Machine-learning estimates, not calculations

We ran ML-predicted r2SCAN+rVV10 on a film of cubic Cu(111) on rhombohedral RbLaSe2(0001) (remark: this method failed a lab check: work of separation) and found that its W_sep is 0.35 J/m^2.

When a film of orthorhombic Ru2Si(010) on tetragonal Zr3GeO8(001) is calculated with ML-predicted r2SCAN+rVV10 (remark: this method failed a lab check: work of separation), the W_sep is 1.54 J/m^2.

We ran ML-predicted r2SCAN+rVV10 on a film of cubic ZrIr3(100) on tetragonal TaMoN(001) and found that its W_sep is 3.18 J/m^2.

We ran ML-predicted r2SCAN+rVV10 on a film of cubic SrMg(110) on tetragonal ThOTe(001) (remark: this method failed a lab check: work of separation) and found that its W_sep is 0.86 J/m^2.

We ran ML-predicted r2SCAN+rVV10 on a film of cubic HoTl(111) on hexagonal Zn(0001) and found that its W_sep is 1.81 J/m^2.

We ran ML-predicted r2SCAN+rVV10 on the interface between Cu3Au(111) and Mo2N(001) (remark: this method has passed no lab check, and failed one on pairs that react) and found that its W_sep is 2.94 J/m^2.

We ran ML-predicted r2SCAN+rVV10 on a film of cubic VRh3(111) on cubic CoSi2(110) and found that its W_sep is 4.61 J/m^2.

We ran ML-predicted r2SCAN+rVV10 on C2/m TiO(201) on I4/m Nb5Se4(100) and found that its W_sep is 1.08 J/m^2.

We ran ML-predicted r2SCAN+rVV10 on a film of orthorhombic Cu2SnTe3(010) on cubic LaPd3(100) and found that its W_sep is 1.95 J/m^2.

We ran ML-predicted r2SCAN+rVV10 on a film of cubic Ni3Ge(110) on cubic ZnRh2O4(110) (remark: this method failed a lab check: work of separation) and found that its W_sep is 3.19 J/m^2.

We ran ML-predicted r2SCAN+rVV10 on a film of cubic FeNi3(111) on trigonal GaPO4(0001) (remark: this method failed a lab check: work of separation) and found that its W_sep is 2.09 J/m^2.

When a film of cubic Ni(100) on cubic Ge(110) is calculated with ML-predicted r2SCAN+rVV10 (remark: this method failed a lab check: work of separation), the W_sep is 3.55 J/m^2.

We ran ML-predicted r2SCAN+rVV10 on P4/mmm MnPd(001) on I4/mcm Cr5B3(001) and found that its W_sep is 5.82 J/m^2.

When a film of cubic Cu(110) on trigonal BaMg2Sb2(0001) is calculated with ML-predicted r2SCAN+rVV10 (remark: this method failed a lab check: work of separation), the W_sep is 1.76 J/m^2.

We ran ML-predicted r2SCAN+rVV10 on a film of hexagonal Er(10-11) on cubic Nb(110) and found that its W_sep is 3.1 J/m^2.

We ran ML-predicted r2SCAN+rVV10 on a film of hexagonal NbGe2(10-10) on tetragonal TiAl(101) and found that its W_sep is 3.27 J/m^2.